formula, symmetry, system, theory, remark, transition level ε(−/0) measured from the VBM [eV]
CdCr2SeS3, Imm2, Se on S's site, ML-r2SCAN+rVV10 with HSE06 band edges, further charges may be stable, 2.1
Ba2GeTe2Se2, P21/m, Al on Ge's site, ML-hybrid DFT (HSE06), further charges may be stable, 0.2
Mg3TiPtO7, No. 14, O interstitial, ML-r2SCAN with HSE06 band edges, further charges may be stable, 2.1
Ag2CuPS4, No. 82, Zn substituting for Cu, ML-r2SCAN with HSE06 band edges, further charges may be stable, 2.1
NaS2, I-42d, Li on Na's site, ML-hybrid DFT (HSE06), further charges may be stable, 2.6
zincblende MgTe, -, N substituting for Te, ML-hybrid DFT (HSE06), further charges may be stable, 0.5
BaGd2O4, No. 63, Mg substituting for Gd, ML-hybrid DFT (HSE06), further charges may be stable, 0.8
Ac2FeAlO6, No. 225, Ac monovacancy, ML-r2SCAN with HSE06 band edges, further charges may be stable, 0.7
Mg3WN4, No. 31, C substituting for N, ML-r2SCAN with HSE06 band edges, further charges may be stable, 1.8
MgSiP2, No. 122, Ge substituting for P, ML-hybrid DFT (HSE06), further charges may be stable, 1.2
MnHfO4, No. 13, O monovacancy, ML-DD-RSH-CAM, further charges may be stable, 3.2
LaMg3Bi3, No. 148, Zr substituting for La, ML-DD-RSH-CAM, further charges may be stable, 0.9
Tm2S3, No. 193, I substituting for S, ML-r2SCAN+rVV10 with HSE06 band edges, further charges may be stable; 4f levels left out, 2.6
Li4PbO4, R-3, interstitial O, ML-r2SCAN with HSE06 band edges, further charges may be stable, 2.5
sodalite-type Mg4P6N12S, -, C substituting for N, ML-r2SCAN with HSE06 band edges, further charges may be stable, 2.7
Hf2ON2, No. 139, S substituting for N, ML-r2SCAN with HSE06 band edges, further charges may be stable, 2.7
LaSiP3, P21/c, Sn on P's site, ML-hybrid DFT (HSE06), further charges may be stable, 0.6
Ga7AlP8, No. 216, Ge substituting for P, ML-r2SCAN with HSE06 band edges, further charges may be stable, 0.3
CdCN2, No. 166, In substituting for Cd, ML-r2SCAN with HSE06 band edges, further charges may be stable, 2.7
LiInTe2, Pna21, Te vacancy, ML-DD-RSH-CAM, further charges may be stable, 2.3
MgMoS4, No. 12, Mg monovacancy, ML-r2SCAN+rVV10 with HSE06 band edges, further charges may be stable, 0.7
Y3ScO6, No. 148, Fe substituting for Sc, ML-hybrid DFT (HSE06), further charges may be stable, 3.8
CdP4, P21/c, C on P's site, ML-hybrid DFT (HSE06), further charges may be stable, 0.0
Ba3GeAs4, No. 62, C substituting for Ge, ML-DD-RSH-CAM, further charges may be stable, 1.1